compound	space group	case	theory	remark	result
Zr3Ge2 (111)	P4/mbm	-	ML-r2SCAN	-	work function φ 4.1 eV
C	P63/mmc	dilute Ga solute	ML-r²SCAN+rVV10	-	heat of solution with respect to the pure elemental solute 6.9 eV
TiN(110) contact to WSe2 monolayer	-	-	ML-r²SCAN+rVV10 with HSE06 band edges	this method failed a lab check	Schottky barrier height for electrons 0.4 eV
Mo2SmCsO8	P6122	-	ML-r2SCAN	-	conduction-band effective mass 2.7 mₑ